Surrogate-model predictions

With estimated r2SCAN+rVV10, we obtain for cubic CsAu(110) deposited on monoclinic ScTaO4(110) a work of separation (WoS) of 0.58 J m-2.
With estimated r2SCAN+rVV10, we obtain for double perovskite Ca3WO6(001) deposited on cubic CuI(110) a work of separation (WoS) of 0.44 J m-2.
Calculations on Re(0001) deposited on orthorhombic perovskite-structured CaZrO3(001) with estimated r2SCAN+rVV10 (remark: this method failed a lab check: a work of adhesion's change between two substrates) yield an interfacial cleavage energy of 1.61 J m-2.
With estimated r2SCAN+rVV10, we obtain for cubic HoTl(111) deposited on hexagonal Pm(0001) a work of separation (WoS) of 2 J m-2.
Calculations on cubic SrTiO3(100) deposited on orthorhombic CoAsS(010) with estimated r2SCAN+rVV10 yield a work of separation (WoS) of 0.8 J m-2.
Calculations on tetragonal CuAu(110) deposited on cubic Ir(110) with estimated r2SCAN+rVV10 yield a work of separation (WoS) of 4.06 J m-2.
Calculations on cubic AcH2(111) deposited on trigonal SrMg2Sb2(0001) with estimated r2SCAN+rVV10 (remark: this method failed a lab check: work of separation) yield a work of separation (WoS) of 0.89 J m-2.
Calculations on cubic CoAl(110) deposited on L21 Co2FeAl(111) with estimated r2SCAN+rVV10 yield a work of separation (WoS) of 3.78 J m-2.
With estimated r2SCAN+rVV10, we obtain for Pm-3m LiTl(110) on P-3m1 La2O3(0001) (remark: this method failed a lab check: work of separation) a work of separation (WoS) of 0.91 J m-2.
Calculations on hexagonal AlB2(10-12) deposited on orthorhombic OsAs2(101) with estimated r2SCAN+rVV10 (remark: this method failed a lab check: work of separation) yield a work of separation (WoS) of 2.49 J m-2.
With estimated r2SCAN+rVV10, we obtain for trigonal MgBr2(0001) deposited on cubic SnTe(111) a work of separation (WoS) of 0.16 J m-2.
With estimated r2SCAN+rVV10, we obtain for P63/mmc PtSb(10-10) on R-3m B(11-20) (remark: this method failed a lab check: work of separation) a work of separation (WoS) of 2.06 J m-2.